Machine-learning estimates, not calculations

formula; symmetry; case; method; remark; result
wurtzite ZnO; -; Be–C complex (Be_i–C_O); estimated DFT-HSE06; -; binding energy of the complex (> 0 is attractive) for neutral defects 2.51 eV
alpha-GaN; -; F–La complex (F_i–La_Ga); ML-estimated DFT-HSE06; shallow levels aren't counted; (-/0) CTL above the VBM 0.8 eV
beta-Ga2O3; #12; Mn–S complex (Mn_i–S_O); ML-estimated DFT-HSE06; shallow levels aren't counted; (+/2+) CTL above the VBM 2.55 eV
h-BN; #194; vanadium in an interstitial position complexed with a Ta atom occupying a B lattice site; ML-DFT-HSE06; -; binding energy of the complex (> 0 is attractive) for Ta_B (q = -1) + vanadium_i (q = 0) ⇌ (Ta_B-vanadium_i) (q = -1) 3.86 eV
MgO; #225; vacancy–Be complex (V_Mg–Be_Mg); ML-DFT-HSE06; shallow levels aren't counted; (-/0) CTL above the VBM 0.87 eV
zinc-blende SiGe; -; F–C complex (F_i–C_i), atomically ordered alloy; ML-predicted DFT-HSE06; -; binding energy of the complex (> 0 is attractive) for neutral defects 1.39 eV
4H-SiC; -; S–S complex (S_C–S_C); ML-estimated DFT-HSE06; shallow levels aren't counted; (2+/4+) CTL below the CBM 1.63 eV
A-type La2O3; -; Fe–Li complex (Fe_i–Li_La); estimated DFT-HSE06; shallow levels aren't counted; (+/2+) CTL above the VBM 1.28 eV
α-quartz SiO2; -; S–Nb complex (S_O–Nb_Si); surrogate DFT-HSE06; -; binding energy of the complex (> 0 is attractive) for Fermi level at the valence band maximum -0.16 eV
monoclinic HfO2; P21/c; W on Hf's site next to interstitial Cu; estimated DFT-HSE06; shallow levels aren't counted; (2+/3+) CTL above the VBM 2.59 eV
sapphire (Al2O3); -; Mn–Hf complex (Mn_Al–Hf_Al); ML-predicted DFT-HSE06; -; binding energy of the complex (> 0 is attractive) for neutral defects 4.21 eV
m-ZrO2; -; Li–Nb complex (Li_i–Nb_Zr); ML-estimated DFT-HSE06; shallow levels aren't counted; (0/+) CTL above the VBM 4.12 eV